{"compound": "magnesium orthosilicate", "space_group": "Cmc21, No. 36", "system": "N replacing O (NO)", "method": "ML-HSE", "remark": "further charges may be stable", "acceptor ionization energy (0/-1) [eV]": 2.25}
{"compound": "Au3Cu3Cs2S4", "space_group": "P-3m1, No. 164", "method": "ML-HSE", "estimated VBM–CBM gap [eV]": 2.69}